Estimated by a model fitted to DFT

Q: What does ML-r2SCAN+rVV10 give for La(001) on WC-ended W2C(110) (ζ-Fe2N structure) (remark: this method has passed no lab check, and failed one on pairs that react)?
A: The work of separation is 3.3 J/m^2.

Task: estimate the ML-r2SCAN+rVV10 result for CdBr₂(0001) [4H polytype] covered by PaAs(100) (remark: this method failed a lab check: work of separation).
Answer: work of separation 0.5 J/m^2